A fitted model's guesses (not calculations)

We ran ML-r²SCAN on Tb on ZnO(0001) and found that its interface energy is -7.10 J/m². We ran ML-r²SCAN on a Ti3Ga/Ga2AsSb (001) Schottky junction and found that its interface energy is 0.29 J/m². When an Y3Ge5/AlGaN2 (000-1) Schottky junction is calculated with ML-r²SCAN, the interface energy is 0.84 J/m². We ran ML-r²SCAN on a ScGa/H-terminated diamond (110) Schottky junction and found that its interface energy is 0.43 J/m². We ran ML-r²SCAN on a ScPd2Ga/CdTe (110) Schottky junction and found that its interface energy is 0.24 J/m². We ran ML-r²SCAN on a Bi/c-BN (001) Schottky junction and found that its interface energy is 4.93 J/m². When a ScNi/Si (110) Schottky junction, with interfacial F is calculated with ML-r²SCAN, the interface energy is -1.61 J/m². We ran ML-r²SCAN on LaC2 on diamond(110) and found that its interface energy is 3.74 J/m². When a Cr/4H-SiC (000-1) Schottky junction is calculated with ML-r²SCAN, the interface energy is 2.40 J/m². When a NbS/AlGaN2 (000-1) Schottky junction is calculated with ML-r²SCAN, the interface energy is 0.92 J/m². We ran ML-r²SCAN on a BaGe/GaN (0001) Schottky junction and found that its interface energy is 1.35 J/m². We ran ML-r²SCAN on a ZrRu2/H-terminated diamond (100) Schottky junction and found that its interface energy is 2.26 J/m². We ran ML-r²SCAN on a V3B2/N-terminated diamond (100) Schottky junction and found that its interface energy is 2.62 J/m². When an Au2Ga/ZnO (0001) Schottky junction is calculated with ML-r²SCAN, the interface energy is 0.48 J/m². We ran ML-r²SCAN on a VPt/AlGaN2 (0001) Schottky junction and found that its interface energy is 1.16 J/m². When Zn on GaSb(001) is calculated with ML-r²SCAN, the interface energy is 0.60 J/m². When a HfRh3/H-terminated diamond (111) Schottky junction is calculated with ML-r²SCAN, the interface energy is 0.91 J/m². We ran ML-r²SCAN on an Os/6H-SiC (0001) Schottky junction and found that its interface energy is 2.00 J/m². We ran ML-r²SCAN on TiAl2 on diamond(001) and found that its interface energy is 3.42 J/m². We ran ML-r²SCAN on a LaCu2/ZnTe (001) Schottky junction and found that its interface energy is -1.13 J/m². When a Cu2Sb/AlGaN2 (10-10) Schottky junction is calculated with ML-r²SCAN, the interface energy is 1.74 J/m². We ran ML-r²SCAN on a Ta/GaSb (100) Schottky junction and found that its interface energy is 0.74 J/m². When a Zr2Ga/GaN (000-1) Schottky junction is calculated with ML-r²SCAN, the interface energy is -1.50 J/m². When a LuB2/c-BN (001) Schottky junction is calculated with ML-r²SCAN, the interface energy is 3.61 J/m². We ran ML-r²SCAN on a Ru/CdTe (001) Schottky junction and found that its interface energy is 1.57 J/m². When a Ti2Ga/Cd2SeTe (110) Schottky junction is calculated with ML-r²SCAN, the interface energy is 0.44 J/m². When a ZrRh3/Ge (111) Schottky junction is calculated with ML-r²SCAN, the interface energy is 0.02 J/m². We ran ML-r²SCAN on WIr3 on c-BN(110) and found that its interface energy is 4.45 J/m². We ran ML-r²SCAN on W5Si3 on ZnO(0001) and found that its interface energy is 0.57 J/m². We ran ML-r²SCAN on Tm on β-Ga2O3(001) and found that its interface energy is -6.68 J/m². We ran ML-r²SCAN on a Cu3Se2/Si (100) Schottky junction, with interfacial Sr and found that its interface energy is 0.09 J/m². We ran ML-r²SCAN on RhSb on β-Ga2O3(001) and found that its interface energy is 1.65 J/m².